{"compound": "orthorhombic ZnGeN2(100) on top of tetragonal MgH2(100)", "method": "ML-r²SCAN+rVV10 with HSE06 band edges", "valence band step from MgH2 to ZnGeN2 [eV]": 1.10}